Calculated results with some random noise added

At the approximate HSE06 level, a defect pair of a H interstitial defect and a missing Hf atom (Hᵢ–v(Hf)) in HZO (Pc, monoclinic) (ordered mixed crystal) (remark: the host may rearrange around v_Hf–H_i(+2); a lower state of v_Hf–H_i(+2) may be missing; the host may rearrange around v_Hf–H_i(+1)) shows a charge-state transition level (+2/+1) referenced to the VBM of 0.56 eV.
According to approximate HSE06, a defect pair of Si substituting for Zr and La substituting for Zr (SiZr–LaZr) in monoclinic zirconium dioxide (remark: the host may rearrange around La_Zr–Si_Zr(+1)) has a charge-state transition level (+1/0) referenced to the VBM of 0.02 eV.
At the approximate HSE06 level, a defect pair of N substituting for O and Lu substituting for Hf (NO–LuHf) in m-hafnia (remark: the host may rearrange around Lu_Hf–N_O(+5); Lu_Hf–N_O(+5) may not be converged; the host may rearrange around Lu_Hf–N_O(+4)) shows a charge-state transition level (+5/+4) referenced to the VBM of 0.52 eV.
At the approximate HSE06 level, a defect pair of N substituting for O and Hf substituting for Ge (NO–HfGe) in alpha-quartz germania (remark: the host may rearrange around Hf_Ge–N_O(+2)) shows a charge-state transition level (+2/+1) referenced to the VBM of 1.48 eV.
At the approximate HSE06 level, a defect pair of the N self-interstitial and Y substituting for Al (Nᵢ–Y(Al)) in aluminum nitride shows a charge-state transition level (+2/+1) referenced to the VBM of 0.62 eV.
According to approximate HSE06, C on Si's site next to interstitial O in alpha-quartz SiO2 (P3221) (remark: C_Si–O_i(-2) is lower with its parts further apart) has a charge-state transition level (0/−2) referenced to the VBM of 4.94 eV.
According to approximate HSE06, a defect pair of Sn substituting for In and C substituting for O (SnIn–CO) in cubic indium(III) oxide (remark: C_O–Sn_In(+5) may not be converged) has a charge-state transition level (+5/+2) referenced to the VBM of 2.27 eV.
According to approximate HSE06, O on S's site next to Ti on Mo's site in 2H-MoS2 (P63/mmc) has a charge-state transition level (0/−1) referenced to the VBM of 0.08 eV.
According to approximate HSE06, a defect pair of Li substituting for Mg and Al substituting for Mg (LiMg–AlMg) in magnesia has a charge-state transition level (+1/0) referenced to the VBM of 0.44 eV.
According to approximate HSE06, F on O's site next to interstitial H in alpha-Al2O3 (R-3c) has a charge-state transition level (+2/0) referenced to the VBM of 5.1 eV.
According to approximate HSE06, As on C's site next to interstitial C in C (Fd-3m) has a charge-state transition level (0/−1) referenced to the VBM of 4.34 eV.
At the approximate HSE06 level, a defect pair of a missing Sn atom and Nb substituting for Sn (VSn–NbSn) in rutile stannic oxide (remark: the host may rearrange around Nb_Sn–v_Sn(0); Nb_Sn–v_Sn can rearrange into a lower defect) shows a charge-state transition level (0/−2) referenced to the VBM of 2.17 eV.
At the approximate HSE06 level, As on N's site next to Li on Ga's site in wurtzite GaN (P63mc) (remark: As_N–Li_Ga(+4) can rearrange into a lower defect; As_N–Li_Ga(+4) may not be converged; As_N–Li_Ga(+2) can rearrange into a lower defect; As_N–Li_Ga(+2) has rearranged away from the named sites; As_N–Li_Ga can rearrange into a lower defect; a lower state of As_N–Li_Ga(+4) may be missing) shows a charge-state transition level (+4/+2) referenced to the VBM of 0.22 eV.
According to approximate HSE06, a defect pair of N on the O site and F substituting for O (NO–FO) in sinoite (disilicon dinitride oxide) (remark: F_O–N_O(-2) has rearranged away from the named sites) has a charge-state transition level (0/−2) referenced to the VBM of 4.17 eV.
At the approximate HSE06 level, a defect pair of an O interstitial defect and Al substituting for Si (Oᵢ–Al(Si)) in β-silicon nitride (remark: the host may rearrange around Al_Si–O_i(-3)) shows a charge-state transition level (−1/−3) referenced to the VBM of 2.77 eV.
According to approximate HSE06, a defect pair of a missing C atom and F substituting for C (VC–FC) in 4H-silicon carbide has a charge-state transition level (0/−1) referenced to the VBM of 2.46 eV.